Estimates, from a fitted model

Columns: ML-estimated temperature of fusion [K]; ML-estimated bulk modulus [GPa]
Te13Ho: 796 27
SbSF: 707 26
Ag3Rh7: 1642 200
Al2CoS4: 1499 67
Lu6Co23: 1563 140
lutetium tribromide: 1227 18
AgSn: 625 62
CsSSiN (space group #14): 1073 28
Ge41Mo8: 1143 120
Na2Li2ZnTe2S: 1084 28
Na2Zn5As4: 1153 44
La4O2Br5: 1283 34
SiClN: 987 36
Tl3CoBr5: 619 17
Sn2O: 861 44
V3Ga2O6Cl9: 499 14